crystal & space group & functional & reflectance (550 nm) [%] \\
\hline
AgGePSe & R3m & ML-DFT (r2SCAN) & 30 \\